A machine-learned model estimated all of the following values to approximate the stated functional; they are not calculations or measurements. Some random noise has been added.

Surrogate r2SCAN+rVV10 predicts the separation energy per unit area (after relaxation, impurity kept on the side that minimizes the energy) for a layer of W(110) on a substrate of Si-ended Ti3SiC2(0001) (312 MAX structure) with an amount of F equivalent to 3/4 ML sandwiched between them (remark: this method has passed no lab check, and failed one on pairs that react) to be 1.34 J/m2.
For an extra W atom between lattice sites held at a complex of one vacancy and two Sb on adjoining lattice sites in germanium, surrogate HSE06 gives the trapping energy (energy released when the neutral cluster binds one more neutral interstitial) as about 2.41 eV.
Result for a substitutional N atom in the interfacial region of Zr3Si2 (U3Si2 type)/Ge(111) (remark: an idealized interface), surrogate r2SCAN level, segregation energy per dopant atom: -4.7 eV.
Going by surrogate HSE06, the total binding energy (energy released on assembling the neutral cluster from isolated neutral defects) for the dopant-decorated vacancy Bi2C2V in Ge should be 3.90 eV.
When P at a site normally held by Si and Sc occupying one Si site in adjacent positions in the SiGe, ordered as zinc blende (the real alloy is random) lattice is treated with surrogate HSE06, the binding energy (cost of moving the two defects far apart, all species neutral) is about 1.43 eV.
The table lists the surrogate HSE06 total complex binding energy (summed formation energies of the neutral constituents minus that of the neutral cluster) for a cluster of one Be and two In substituted next to a vacancy in germanium as 2.6 eV.
Surrogate HSE06 | Se on the Ge sublattice and S on the Si sublattice side by side in SiGe (F-43m) | pairing energy (isolated neutral defects minus neutral pair, positive if bound) | 2.15 eV
According to surrogate r2SCAN+rVV10, the film-substrate work of separation (including relaxation, with the impurity remaining on the surface where it is more stable) for Ag(001) deposited over C at 7.5 atoms per nm² on Sr-ended SrHfO3(010) (orthorhombic perovskite structure) (remark: this method failed a lab check: a work of adhesion's change between two substrates) equals 1.0 J/m².
Here the binding energy for the nearest-neighbour configuration of a single Be atom replacing Al and the N_As substitutional defect in zinc-blende AlAs (remark: all defects neutral) is given by surrogate HSE06 as -0.3 eV.
The neutral-pair binding energy (positive when the pair is more stable than its separate neutral parts) for a complex of Zn substituting for Ga and Cl occupying one P site at nearest-neighbour separation in GaP (F-43m), according to surrogate HSE06, is about 2.4 eV.
Using surrogate r2SCAN+rVV10, we find that the relaxed interfacial work of separation for an interface holding H at a dose of 3.1e14 cm^-2 between In(101) and ζ-Fe2N-type Mo2C(111) (remark: this method has passed no lab check, and failed one on pairs that react) is 2.3 J/m2.
The complex binding energy (sum of the two neutral formation energies minus that of the neutral pair) for a complex of an interstitial Cr atom and a single Co atom replacing Zn at nearest-neighbour separation in ZnS, according to surrogate HSE06, is 2.4 eV.
Next is a complex of the Au_Hf substitutional defect and Nb substituting for Hf at nearest-neighbour separation in polar orthorhombic HfO2, where surrogate HSE06 puts the neutral-pair binding energy (positive when the pair is more stable than its separate neutral parts) at 4.09 eV.
According to surrogate r2SCAN, the segregation energy for interstitial Fe at the interface of Si3Ge(001) with an overlayer of amorphous HfO2 (remark: an idealized interface; a learned potential made the glass) equals -0.1 eV.
The surrogate r2SCAN relaxed work of separation (cost per unit area of detaching the film, with the impurity on the more favourable face) for an interface holding Cl at an areal density of 11.0 nm^-2 between Re(0001) and X1 oxyorthosilicate-type La2SiO5(-101) (remark: not checked against measurements) is 0.4 J/m2.
Here the pair binding energy (energy of the isolated neutral defects minus that of the neutral pair) for an extra Nb atom between lattice sites and the Sb-on-Ge substitution side by side in SiGe, ordered as zinc blende (the real alloy is random) is given by surrogate HSE06 as about 0.37 eV.
The surrogate HSE06 result for the defect-defect binding energy of Sc at a site normally held by Si immediately neighbouring Cu occupying one Si site in SiGe, ordered as zinc blende (the real alloy is random) (remark: all defects neutral) is 0.59 eV.
For a system consisting of B on a host lattice site at the plane of contact between LaGe and Si(110) (remark: an idealized interface), the surrogate r2SCAN segregation energy (best interface site versus semiconductor bulk, negative values favour pile-up) is -0.9 eV.
